Formula, Theory, Predicted first layer's gap [eV]
In0.375Al0.625P/Al0.5Ga0.5As0.6875Sb0.3125 on InP(001), ML-HSE06+SOC, 1.7
Zn0.375Cd0.625Se/In0.75Ga0.25As0.375P0.625 on Zn0.375Cd0.625Se(001), ML-HSE06+SOC, 1.6
"ZnₓCd₁₋ₓSe (x = 0.5)/InₓAl₁₋ₓSb (x = 0.5625) heterostructure, (110) orientation, at the in-plane lattice constant of InP", ML-HSE06+SOC, 1.7
"Zn₀.₁₈₇₅Cd₀.₁₂₅Mg₀.₆₈₇₅S₀.₇₅Se₀.₂₅/ZnₓCd₁₋ₓSe (x = 0.8125) heterostructure, (001) orientation, at the in-plane lattice constant of Si₀.₇₅Ge₀.₂₅", ML-HSE06+SOC, 3.2
"In₀.₁₂₅Al₀.₈₁₂₅Ga₀.₀₆₂₅Sb/Hg₀.₅Mg₀.₅S₀.₂₅Se₀.₄₃₇₅Te₀.₃₁₂₅ heterostructure, (001) orientation, at the in-plane lattice constant of InP₀.₆₈₇₅Sb₀.₃₁₂₅", ML-HSE06+SOC, 1.3
Hg0.25Cd0.5625Mg0.1875S/In0.1875Ga0.8125As on InP(001), ML-HSE06+SOC, 1.9
"InAs₁₋ₓSbₓ (x = 0.0625)/Al₀.₅Ga₀.₅As₀.₄₃₇₅P₀.₅₆₂₅ heterostructure, (001) orientation, at the in-plane lattice constant of In₀.₅Al₀.₅P", ML-HSE06+SOC, 0.24
"Hg₀.₆₈₇₅Cd₀.₀₆₂₅Mg₀.₂₅S₀.₆₈₇₅Te₀.₃₁₂₅/MgSe₁₋ₓTeₓ (x = 0.1875) heterostructure, (110) orientation, at the in-plane lattice constant of ZnTe", ML-HSE06+SOC, 0.7
"In₀.₆₈₇₅Al₀.₂₅Ga₀.₀₆₂₅P/GaP₁₋ₓSbₓ (x = 0.6875) heterostructure, (001) orientation, at the in-plane lattice constant of Si₀.₄₀₆₂₅Ge₀.₅₉₃₇₅", ML-HSE06+SOC, 1.9
"In₀.₇₅Ga₀.₂₅As₀.₄₃₇₅P₀.₅₆₂₅/Hg₀.₆₈₇₅Cd₀.₃₁₂₅S₀.₈₁₂₅Te₀.₁₈₇₅ heterostructure, (001) orientation, at the in-plane lattice constant of InP", ML-HSE06+SOC, 1.0
"InₓGa₁₋ₓSb (x = 0.25)/Hg₀.₆₈₇₅Zn₀.₂₅Cd₀.₀₆₂₅Se heterostructure, (001) orientation, at the in-plane lattice constant of Zn₀.₂₅Cd₀.₇₅Se", ML-HSE06+SOC, 0.44
AlAs0.3125P0.6875/Al0.5Ga0.5As0.6875Sb0.3125 on GaAs(110), ML-HSE06+SOC, 2.0
"GaAs₁₋ₓSbₓ (x = 0.125)/In₀.₆₈₇₅Al₀.₃₁₂₅As₀.₁₂₅P₀.₈₇₅ heterostructure, (110) orientation, at the in-plane lattice constant of Ge", ML-HSE06+SOC, 1.1
In0.4375Al0.5625As/Zn0.8125Mg0.1875S0.125Se0.875 on GaAs(001), ML-HSE06+SOC, 1.7
"In₀.₆₂₅Al₀.₃₇₅As₀.₇₅P₀.₂₅/GaAs₁₋ₓSbₓ (x = 0.375) heterostructure, (001) orientation, at the in-plane lattice constant of GaAs", ML-HSE06+SOC, 1.5
"In₀.₁₂₅Al₀.₆₈₇₅Ga₀.₁₈₇₅As₀.₅₆₂₅P₀.₄₃₇₅/InAs₁₋ₓPₓ (x = 0.1875) heterostructure, (001) orientation, at the in-plane lattice constant of GaAs", ML-HSE06+SOC, 2.0